This document contains no calculations or measurements, only machine-learned estimates of what each named method would give. Some random noise has been added.

The segregation energy (minimum dopant energy over interface sites minus its energy within the semiconductor) for the O interstitial at the interface that Ge(111) forms with Cr (bcc) (remark: an idealized interface), according to ML-predicted r2SCAN, is -1.1 eV.
The predicted sequential binding energy (energy with which the preformed neutral cluster holds one further neutral interstitial) for a single Fe interstitial attached to a dopant-vacancy complex of composition BeV in Ge (Fd-3m), using ML-predicted HSE06, is about 3.2 eV.
In the case of substitutional Mg at the interface that SiGe(001) forms with Ti5Si3 (remark: an idealized interface), the segregation energy (final minus initial energy as the dopant leaves the semiconductor interior for the best interface site) from ML-predicted r2SCAN is about -2.26 eV.
Entry for In(101)/tetragonal zirconia-type ZrO2(001) with Ti at a dose of 6.8e14 cm^-2 between film and substrate (remark: this method failed a lab check: a work of adhesion's change between two substrates): ML-predicted r2SCAN+rVV10 relaxed work of separation (impurity left on the energetically preferred surface) = about 1.6 J/m2.
ML-predicted HSE06 predicts the neutral binding energy (referenced to the two isolated neutral defects, positive if pairing is favoured) for the nearest-neighbour pair of a single Pd atom replacing Hf and the F interstitial in monoclinic HfO2 to be 1.3 eV.
The ML-predicted r2SCAN prediction for the segregation energy per dopant atom of one Nb atom in an interstitial position at the interface of Ge(001) with an overlayer of NiAs2 (remark: an idealized interface) is -2.47 eV.
